Surrogate-model predictions

compound; method; ideal work of separation [J/m^2]
Pnma Nb2C(100) on I4/mcm Cr5B3(101); surrogate r²SCAN+rVV10; 4.9
I4/mmm Rb2CaH4(001) with a P-3m1 Er2O2Se(0001) overlayer; surrogate r²SCAN+rVV10; 0.26
R-3m RbTmS2(10-14) with a P4/nmm LaCuOS(101) overlayer; surrogate r²SCAN+rVV10; 1.26
Fm-3m ScAs(100) with a Fm-3m Fe3Si(110) overlayer; surrogate r²SCAN+rVV10; 2.27